Learned estimates of DFT results for known or invented materials (not first-principles results):

formula	symmetry	system	functional	remark	result
ZrNb31Ge15B	Cm, #8	-	ML-r2SCAN	-	modulus of elasticity in shear 101 GPa
Co3NiGe8	Pm-3m	-	ML-r2SCAN	-	ħω_p 4.96 eV
Be4SiN4	P2/m, #10	-	ML-r2SCAN	-	optical dielectric constant calculated with r2SCAN 4.35
bilayer ScCl3	-	-	ML-r2SCAN+rVV10	this method failed a lab check	ideal work of separation 0.162 J m⁻²
amorphous SiO2/HfO2 interface modified by an oxide layer of 75 at.% Ca and 25 at.% Ti on a cation basis	-	-	ML-r2SCAN	a learned potential made the glass; this method failed a lab check; the HfO2 is largely crystalline	threshold voltage shift -0.660 V
KRb2FeS3	Cmce, #64	(131) face, from the bulk band edges	ML-HSE06	-	VBM depth below vacuum 4.34 eV
ML PbI2 on a Ta(110) electrode	-	-	ML-r2SCAN+rVV10 with HSE06 band edges	this method failed a lab check	φBn 1.12 eV
HgZnSe2	Pna21, #33	aluminum incorporated on the mercury sublattice (Al_Hg), in the growth that favours it most	ML-r2SCAN+rVV10 with HSE06 band edges	further charges may be stable	formation energy with the Fermi level at midgap -0.18 eV
ι-Ce7O12	-	-	ML-HSE06	-	estimated band gap 0.00 eV
Cu2BaSiSe3S	Cm, #8	nickel at an interstitial site (Ni_i)	an ML model of the study of a defect (r2SCAN+rVV10, against HSE06's band edges)	further charges may be stable	defect formation energy at mid-gap under the most favorable growth conditions 1.71 eV
Ti3Ru4Zn	R-3m	(0001) surface	ML-RPBE	-	nitrogen adsorption energy calculated with the RPBE functional -1.11 eV
ReMnAlBi2	I4mm, #107	-	ML-r2SCAN	-	bulk modulus B 54 GPa
Ca8HfZr7O24	P-1	(001) surface	ML-r2SCAN	-	specific surface energy 1.28 J m⁻²
La6WO12	R-3, #148	(0001) face, from the bulk band edges	ML-HSE06	-	VBM depth below vacuum 6.42 eV
GaP0.125As0.875/GaP0.375As0.625 heterojunction, strained to GaAs (001)	-	-	ML-HSE06 with spin–orbit coupling	this method failed a lab check	Ec(second layer) - Ec(first layer) 0.14 eV
MnC53	F-43m, #216	(110) face	ML-r2SCAN	-	specific surface energy 3.53 J m⁻²
Cu4Te4PPb2Cl5	P1, #1	-	ML-r2SCAN	-	optical dielectric constant calculated with r2SCAN 8.4
Ca2Y7Sc3Sb4P	P-4m2, #115	-	ML-r2SCAN	-	estimated band gap 0.00 eV
film of a-YNbO4 on GaN	-	-	ML-r2SCAN with hybrid band edges	a learned potential made the glass; this method failed a lab check	conduction-band offset ΔEc (insulator minus the semiconductor) 1.09 eV
YNi3Si2	P6/mmm, #191	(30-31) face	ML-r2SCAN	-	specific surface energy 1.76 J m⁻²
ZrSnP	Pnma, #62	(013) face	ML-r2SCAN	-	specific surface energy 0.93 J m⁻²
CuMg2InS4	I-42m, #121	(102) face, from the bulk band edges	ML-r2SCAN	-	VBM depth below vacuum 5.44 eV
Ru(0001) (P63/mmc) on CuGaTe2(103) (I-42d)	-	-	ML-r2SCAN+rVV10	this method failed a lab check	work of separation W_sep 2.37 J m⁻²
CaLa(O2)2Cl	Cm, #8	-	ML-r2SCAN	-	E_f -2.51 eV atom⁻¹